Properties predicted by machine learning for real and hypothetical materials (not calculations)

ML-DFT-r2SCAN run on HfFeIrAl in No. 142 finished: low-frequency dielectric constant = 42
ML-HSEsol run on CsP2IO8 in No. 12 finished: low-frequency dielectric constant = 11
ML-DFT-r2SCAN run on In3GaCu4Se6S2 in No. 2 finished: low-frequency dielectric constant = 13
ML-DFT-r2SCAN run on CaThV2O8 in No. 19 finished: low-frequency dielectric constant = 15